Surrogate-model predictions

diamond cubic Si in Fd-3m, sodium at an interstitial site complexed with cobalt at an interstitial site (Naᵢ–Coᵢ) | ML-estimated HSE06 | E_bind for (Coᵢ-Naᵢ)[+] from Coᵢ[0] + Naᵢ[+] (energy released on pairing): 0.11 eV
alpha-Al2O3 in R-3c, Ba on Al's site next to a vacancy of Al | ML-predicted HSE06 | E_bind for (Ba(Al)-V(Al))[-] from Ba(Al)[0] + V(Al)[-] (energy released on pairing): 3.13 eV
wurtzite ZnO, manganese at an interstitial site complexed with copper substituting for zinc (Mnᵢ–Cu(Zn)) | estimated HSE06 | E_bind for (Cu(Zn)-Mnᵢ)[0] from Cu(Zn)[0] + Mnᵢ[0] (energy released on pairing): 1.19 eV
monoclinic ZrO₂, interstitial oxygen complexed with magnesium substituting for zirconium (Oᵢ–Mg(Zr)) | estimated HSE06 | E_bind for neutral pair from neutral constituents (energy released on pairing): 1.25 eV